| crystal | space group | functional | average volume per atom [Å³ per atom] |
|---|---|---|---|
| trigonal Ir5Pt4P2 | P-3m1 | ML-DFT (r2SCAN) | 14.8 |
| trigonal CsScP2Se6 | P312 | ML-DFT (r2SCAN) | 33.1 |
| Rb2La5Nb25Sb9Te4Br3 | P-4m2 | ML-r2SCAN+rVV10 | 24.2 |
| monoclinic Ca6Al2Zn4Ni3 | C2/m | ML-DFT (r2SCAN) | 22.1 |